Estimates, from a fitted model

Columns: ML-estimated band gap energy [eV]; ML-estimated melting point T_m [K]; ML-estimated volume per atom [Å³ per atom]
ZrZnO<sub>3</sub> is 5.1, 1924, 11.49
Tl<sub>0.0125</sub>Cd<sub>0.5</sub>In<sub>2.25</sub>Ag<sub>0.2375</sub>Te<sub>4</sub> is 0.76, 1004, 34.4
Nd<sub>0.89</sub>Sc<sub>0.11</sub>VO<sub>4</sub> is 3.5, 1979, 14.21
AsHSe is 2.2, 428, 20.8
CsGa3Se5 is 2.7, 1152, 29.2
Ga2.97Nb0.03FeS4Cl is 2.1, 1244, 21.3
Cs<sub>1.8</sub>Rb<sub>0.2</sub>Te is 3.2, 933, 51.1
O<sub>2</sub>S<sub>2</sub>SiSr<sub>2</sub> is 4.4, 1647, 19.32